Estimates, from a fitted model

# ML-estimated indentation hardness [GPa]; ML-estimated room-temperature thermal conductivity [W m⁻¹ K⁻¹]; ML-estimated Debye temperature [K]
HfNbTiTaEr | 2.89, 15, 192
SiRe2 [P63/mmc] | 12.9, 18, 363
strontium lithium cobalt germanide (Sr₂LiCoGe₂) | 3.67, 1.6, 265
cobalt nitride (Co₇N₃) [Pnma] | 7.6, 4.0, 459
lithium lead sulfide (LiPbS) | 0.99, 8, 170
Pt0.94Ir0.06 [Fm-3m] | 0.89, 45, 231
CrB₄Ho | 24.9, 12, 807
Mn5.1Mg0.9N5.4 | 8.6, 11, 547
nickel boride (NiB₃) | 21.8, 43, 815
Er₂(FeSi)₃ | 7.5, 6.9, 408
gadolinium niobium oxide (Gd₃NbO₇) | 7.9, 1.0, 422
yttrium indium sulfide (YInS₃) [Pnma] | 2.73, 1.6, 278
terbium cadmium silicide (Tb₂Cd₃Si₅) | 4.32, 17, 331
silver rhodium selenide (AgRhSe₂) | 1.38, 1.2, 185
Ti0.4Hf0.6C | 27.5, 34, 635
Te₀.₈₇Se₀.₁₃ [P3₁21] | 0.85, 1.5, 153
Bi3MgO16Ta3Zn3 | 6.0, 1.3, 347
titanium zirconium carbide (Ti₀.₅Zr₀.₅C) | 26.0, 35, 785
Ru₅SiB₂ | 13.4, 14, 439
CePt2 | 5.1, 10, 223
CaSbO₃ | 8.3, 2.5, 454
intermetallic Ga₄Ru [P2₁/c] | 4.93, 7.4, 346
intermetallic Mg₄Cd₇ | 1.31, 59, 224
GdBIr₃ | 9.4, 13, 283
copper bismuth sulfide (CuBi₂S₄) | 1.32, 0.71, 195
Si3As4 | 6.0, 9, 322
intermetallic Y₂Sn₅ | 2.24, 17, 252
S₃Pt₂ | 3.37, 26, 257
intermetallic CaCo₁₂ | 3.87, 35, 419
Sc₂SiIr₆ [Fm3̄m] | 9.6, 12, 317
Bi₁.₂₂Si₀.₁₅Sb₀.₅₅Pt | 4.70, 2.9, 188
lithium thallium selenide (Li₃TlSe₃) | 1.12, 0.9, 191